formula, space group, theory, estimated VBM–CBM gap [eV]
RbPd3Cu2, Pmmn, ML-r2SCAN meta-GGA, 0.00
YSc₃Rh₄Te₄, "Pm, No. 6", ML-r2SCANh, 0.86
TiMoGaC, "P6̄m2, No. 187", ML-r2SCAN meta-GGA, 0.00
BaIrGe3, I4mm, ML-r2SCAN meta-GGA, 0.00
La₄CoSnBi, "Pmm2, No. 25", ML-r2SCAN meta-GGA, 0.00
NiIn₃Sn, "Pmmm, No. 47", ML-r2SCAN meta-GGA, 0.00
Rb₃LiSi₅O₁₂, "P4₂/n, No. 86", ML-r2SCAN meta-GGA, 5.31
Lu₂Sc₆SeS₃O₈, "Cm, No. 8", ML-r2SCAN+rVV10, 2.15
CaIr2In9, P6/mmm, ML-r2SCAN meta-GGA, 0.00
LaMg₉Pd₃, "C2/m, No. 12", ML-r2SCAN meta-GGA, 0.00
Cs₂AgZn(SCN)₅, "Pmn2₁, No. 31", ML-r2SCAN meta-GGA, 3.67
Cs₂SrCaTlSb₂, "P1̄, No. 2", ML-r2SCAN+rVV10, 0.44